Surrogate-model predictions

V₂B₃(010) (Cmcm)/NdGa₂(101̄2) (P6/mmm) interface
functional: surrogate r2SCAN+rVV10
work of separation W_sep: 3.47 J m⁻²

NbIr(100) (P4/mmm)/SiSe₂(100) (Ibam) interface
functional: surrogate r2SCAN+rVV10
remark: this method failed a lab check: work of separation
work of separation W_sep: 2.08 J m⁻²

Ca(111)/Ta-terminated Ta₂N(0001) interface
functional: surrogate r2SCAN+rVV10
remark: this method has passed no lab check, and failed one on pairs that react
work of separation W_sep: 2.46 J m⁻²

Pm-3m CoAl(100) on Pm-3m YPd3(110)
functional: surrogate r2SCAN+rVV10
work of separation W_sep: 4.23 J m⁻²

TiB₂(101̄2) (P6/mmm)/BAsO₄(100) (I4̄) interface
functional: surrogate r2SCAN+rVV10
remark: this method failed a lab check: work of separation
work of separation W_sep: 3.01 J m⁻²

C2/m Pt3Si(110) on P-3m1 CaMg2Bi2(0001)
functional: surrogate r2SCAN+rVV10
remark: this method failed a lab check: work of separation
work of separation W_sep: 1.88 J m⁻²

BaCl₂(001) (Pnma)/BeO(101̄0) (P6₃mc) interface
functional: surrogate r2SCAN+rVV10
work of separation W_sep: 0.46 J m⁻²

Pt(001)/CaCO₃(101̄4) interface
functional: surrogate r2SCAN+rVV10
remark: this method failed a lab check: a work of adhesion's change between two substrates
work of separation W_sep: 0.78 J m⁻²

MgCl₂(0001) (P3̄m1)/PrCuS₂(001) (P2₁/c) interface
functional: surrogate r2SCAN+rVV10
work of separation W_sep: 0.21 J m⁻²

NbRh₃(110) (Pm3̄m)/SrPd₂(100) (Fd3̄m) interface
functional: surrogate r2SCAN+rVV10
work of separation W_sep: 3.11 J m⁻²

Pm-3m HoTl(100) on P-3m1 HfS2(0001)
functional: surrogate r2SCAN+rVV10
remark: this method failed a lab check: work of separation
work of separation W_sep: 2.08 J m⁻²

KLaO₂(0001) (R3̄m)/GaSe(0001) (P6̄m2) interface
functional: surrogate r2SCAN+rVV10
work of separation W_sep: 0.22 J m⁻²

Pm-3m Ca3SnO(100) on P-3m1 Nd2O2S(0001)
functional: surrogate r2SCAN+rVV10
work of separation W_sep: 0.77 J m⁻²

Pm-3m ScPd3(100) on Pmmn Ag3Sn(100)
functional: surrogate r2SCAN+rVV10
work of separation W_sep: 2.67 J m⁻²

I4/mmm TiH2(112) on Pnma Ir2Si(010)
functional: surrogate r2SCAN+rVV10
work of separation W_sep: 3.46 J m⁻²

TaMoN(001) (P4/nmm)/TiTc(100) (Pm3̄m) interface
functional: surrogate r2SCAN+rVV10
work of separation W_sep: 5.03 J m⁻²

TeO₂(101) (P4₁2₁2)/Te₂SO₇(010) (Pmn2₁) interface
functional: surrogate r2SCAN+rVV10
work of separation W_sep: 0.2 J m⁻²

Ni₃S₂(101̄1) (R32)/Cu₃Au(100) (Pm3̄m) interface
functional: surrogate r2SCAN+rVV10
work of separation W_sep: 2.24 J m⁻²

LiGa(111) (Fd3̄m)/NbPd₃(101) (I4/mmm) interface
functional: surrogate r2SCAN+rVV10
work of separation W_sep: 2.71 J m⁻²

Immm V3B4(001) on Pna21 BiInO3(110)
functional: surrogate r2SCAN+rVV10
remark: this method failed a lab check: work of separation
work of separation W_sep: 2.06 J m⁻²

KLaS₂(101̄4) (R3̄m)/SnF₃(100) (Fm3̄m) interface
functional: surrogate r2SCAN+rVV10
work of separation W_sep: 0.61 J m⁻²

TmIn₃(110) (Pm3̄m)/Ni(100) (Fm3̄m) interface
functional: surrogate r2SCAN+rVV10
work of separation W_sep: 2.99 J m⁻²

Ti₂N(110) (P4₂/mnm)/TaGe₂(101̄0) (P6₂22) interface
functional: surrogate r2SCAN+rVV10
work of separation W_sep: 3.9 J m⁻²

Pm-3m TmIn3(110) on I-42d AgAlTe2(101)
functional: surrogate r2SCAN+rVV10
remark: this method failed a lab check: work of separation
work of separation W_sep: 1.2 J m⁻²

Fm-3m VN(100) on P4/mmm TiAl(001)
functional: surrogate r2SCAN+rVV10
work of separation W_sep: 4.91 J m⁻²

Nb(110) (Im3̄m)/Sr₂ZnN₂(001) (I4/mmm) interface
functional: surrogate r2SCAN+rVV10
remark: this method failed a lab check: work of separation
work of separation W_sep: 2.04 J m⁻²

MgB₂(0001) (P6/mmm)/CaMg₂Sb₂(0001) (P3̄m1) interface
functional: surrogate r2SCAN+rVV10
remark: this method failed a lab check: work of separation
work of separation W_sep: 1.69 J m⁻²

ZrN(100) (Fm3̄m)/PbSe(100) (Fm3̄m) interface
functional: surrogate r2SCAN+rVV10
remark: this method failed a lab check: work of separation
work of separation W_sep: 1.01 J m⁻²

C2/m NbTe2(10-1) on I4/mmm Pt2Si(101)
functional: surrogate r2SCAN+rVV10
work of separation W_sep: 1 J m⁻²

LiBr(100) (Fm3̄m)/BaTiO₃(110) (P4mm) interface
functional: surrogate r2SCAN+rVV10
work of separation W_sep: 0.67 J m⁻²

PtSn₂(110) (Fm3̄m)/CuCl(110) (F4̄3m) interface
functional: surrogate r2SCAN+rVV10
remark: this method failed a lab check: work of separation
work of separation W_sep: 0.66 J m⁻²

TaP(103) (I4₁md)/In₂Si₂O₇(110) (C2/m) interface
functional: surrogate r2SCAN+rVV10
remark: this method failed a lab check: work of separation
work of separation W_sep: 1.34 J m⁻²